* W9Se13S17 in P1, neutral S vacancy, S-rich: ML-r²SCAN+rVV10 E_f 1.64 eV